These calculated values have been blurred a little, so none is exact

approximate DFT-r2SCAN gives diffusion of the N_{O}-v_{O} complex in monoclinic ZrO₂ (q = -1) a migration energy (Em) parallel to [0 1 0] of 2.58 eV.

approximate DFT-HSE06 predicts that diffusion of the Sn_{Zn}-v_{Zn} complex in zinc-blende ZnSe (q = 0) has a migration barrier in all three dimensions of 1.76 eV.

approximate DFT-r2SCAN predicts that Hf migration by the interstitial mechanism in GaSb in F-43m (zinc-blende, charge +2, unpaired electrons: 2) (remark: If the spin changes on the way, to 0 unpaired electrons, the barrier in r2SCAN could be as low as 1.38 eV) has a migration barrier in all three dimensions of 1.64 eV.

approximate DFT-HSE06 predicts that diffusion of the Al_{Ti}-v_{Ti} complex in rutile TiO₂ (q = -5) (remark: The guest and the vacancy have formal charges of one sign, so they may repel, and be kept together only by the definition) has a migration barrier in all three dimensions of 1.58 eV.

approximate DFT-HSE06 predicts that B diffusing interstitially in wurtzite GaN (q = +3) has a migration barrier within the (0 0 1) plane of 0.91 eV.

approximate DFT-r2SCAN gives Cl migration by the interstitial mechanism in MgO in Fm-3m (rock-salt, charge +1) a migration barrier in all three dimensions of 2.26 eV.

approximate DFT-r2SCAN gives Cl migration by the vacancy mechanism in In2O3 in Ia-3 (bixbyite, on O's site, paired with a vacancy of O, charge +3) a migration barrier in all three dimensions of 2.54 eV.

approximate DFT-r2SCAN gives Ru migration by the interstitial mechanism in SiC in F-43m (3C, charge +2) a migration barrier in all three dimensions of 2.89 eV.

approximate DFT-r2SCAN gives Au diffusing interstitially in zinc-blende AlAs (q = +1) a migration barrier in all three dimensions of 0.26 eV.

approximate DFT-HSE06 gives Mn diffusing interstitially in hexagonal BN (q = +2, unpaired electrons: 5) a migration barrier within the (0 0 1) plane of 0.71 eV.

approximate DFT-r2SCAN predicts that diffusion of the Mg_{La}-v_{La} complex in hexagonal La₂O₃ (q = -4) (remark: The guest and the vacancy have formal charges of one sign, so they may repel, and be kept together only by the definition) has a migration barrier within the (0 0 1) plane of 1.8 eV.

approximate DFT-r2SCAN predicts that B migration by the interstitial mechanism in TaC in Fm-3m (rock-salt) has a migration barrier in all three dimensions of 1.55 eV.

approximate DFT-HSE06 predicts that diffusion of the B_{Ge}-v_{Ge} complex in diamond-cubic Ge (q = -2, unpaired electrons: 1) (remark: The search reached its limit of time before it had tried every likely hop, so a lower path is likelier than usual; At the lowest form or the saddle a carrier is only weakly bound, and spreads over much of the supercell) has a migration barrier in all three dimensions of 2.16 eV.

approximate DFT-r2SCAN predicts that N diffusing interstitially in zinc-blende ZnS (q = +1, unpaired electrons: 2) (remark: If the spin changes on the way, to 0 unpaired electrons, the barrier in r2SCAN could be as low as 1.32 eV; If the spin changes on the way, to 0 unpaired electrons, the barrier in HSE06 could be as low as 1.35 eV; In r2SCAN, in the smaller cell, this record's own spin lies at only 1.59 eV at the highest saddle of the path with 0 unpaired electrons) has a migration barrier in all three dimensions of 1.48 eV.

approximate DFT-r2SCAN gives Mo diffusing interstitially in α-quartz GeO₂ (q = +2, unpaired electrons: 2) a migration energy (Em) parallel to [0 0 1] of 1.19 eV.

approximate DFT-HSE06 predicts that C diffusing interstitially in rhombohedral LaAlO₃ (q = +4) has a migration barrier within the (0 0 1) plane of 2.11 eV.